ML-r2SCAN predicts that CaTiSi2O7 in C2 (remark: without LO-TO splitting) has a highest-frequency Γ mode without LO–TO splitting of 1047 cm^-1.
ML-HSE06 predicts that the (10-1) surface of MgO in P21/c (from the bulk band edges) has an ionization potential of 6.1 eV.
ML-r2SCAN+rVV10 gives Sc$_{2}$Se$_{3}$(001) deposited on cubic CdSe(110), coincidence cell 3 (remark: this method failed a lab check) a separation work of 0.6 J m⁻².
ML-HSE06 predicts that a N substitutional on O in orthorhombic CuMgVO$_{4}$ in Cmcm (remark: further charges may be stable) has a (0/-) charge transition level above the VBM of 0.9 eV.
ML-r2SCAN and r2SCAN+rVV10 predicts that monoclinic KSi$_{2}$P$_{3}$ in C2/c has an ε(0) of 11.
ML-r2SCAN predicts that orthorhombic KNH$_{2}$SO$_{3}$ in Pbcm (remark: without LO-TO splitting) has a highest-frequency Γ mode without LO–TO splitting of 3514 cm^-1.
an ML model of a dielectric-dependent hybrid+SOC predicts that the CaHfO$_{3}$/KTa$_{0.5}$Sb$_{0.5}$O$_{3}$ heterojunction, coherently strained to (001)-oriented YScO$_{3}$ (remark: this method failed a lab check) has a CBM of KTa$_{0.5}$Sb$_{0.5}$O$_{3}$ relative to CaHfO$_{3}$ of -1.8 eV.
ML-r2SCAN gives monoclinic Cs$_{3}$CaLaI$_{6}$O$_{19}$ in Cm (temperature: 300) a r2SCAN-BTE orientationally averaged lattice thermal conductivity at 300 K in the isotopically pure limit of 0.8 W/m·K.
ML-r2SCAN predicts that a-Fe$_{72}$Nb$_{17}$P$_{11}$ (remark: a learned potential made the glass; the modulus is about 15% above a fully relaxed glass's) has a Young's modulus E of 145 GPa.
ML-r2SCAN+rVV10 with HSE06 band edges gives the HfSiS/1L-WSSe (Se side down) contact (remark: this method failed a lab check) a Schottky barrier height for electrons of 1.5 eV.
ML-r2SCAN+D4 predicts that TiNbVO6 in Cm has a predicted energy gap of 0.5 eV.
ML-r2SCAN predicts that manganese in copper at 850 K has a Gibbs energy of GB segregation of -0.2 eV.
ML-r2SCAN+D3 gives melt-quenched amorphous Te$_{62}$Ge$_{21}$Se$_{13}$Sb$_{4}$ (remark: a learned potential made the glass) a formation energy per atom of 0.0 eV atom⁻¹.
ML-HSE06 gives a vacancy on the Li sublattice in monoclinic Li$_{2}$Al$_{2}$Te$_{3}$Se in C2 (remark: further charges may be stable) a (0/-) charge transition level above the VBM of 0.5 eV.
ML-r2SCAN+rVV10 with HSE06 band edges predicts that the Xe(100)/InF$_{3}$(01$\bar{1}$2) heterojunction has a VBM of Xe relative to InF$_{3}$ of 3.4 eV.
ML-r2SCAN gives tetragonal RaPr$_{2}$MnS$_{5}$ in I4/mcm a CBM effective mass of 0.6 m0.